Estimated by a model fitted to DFT

[ML-HSE06] hafnium orthosilicate [I41/amd], diffusion of the S_O-V_O complex, zircon-type, 2- charge state: migration barrier = 4.61 eV
[ML-predicted r2SCAN] magnesia, Mn diffusing interstitially, neutral charge state: migration barrier = 0.25 eV
[estimated r2SCAN] zinc telluride, S diffusing interstitially, neutral charge state: migration barrier = 0.55 eV
[estimated HSE06] lanthanum aluminum oxide [R-3c], Nb diffusing interstitially, rhombohedral, 2+ charge state: migration barrier = 1.96 eV
[ML-estimated HSE06] aluminium oxide [R-3c], diffusion of the Sr_Al-V_Al complex, corundum, 4- charge state: migration barrier = 2.66 eV
[surrogate r2SCAN] carborundum [P63mc], Mn diffusing interstitially, 4H, 2+ charge state: migration barrier = 2.9 eV
[ML-estimated HSE06] hafnium zirconate [Pc], Cr diffusing interstitially, ordered ferroelectric, 1+ charge state: migration barrier = 2.17 eV
[ML-estimated r2SCAN] gallia [C2/m], diffusion of the As_O-V_O complex, β-phase, 1+ charge state: migration barrier = 2.6 eV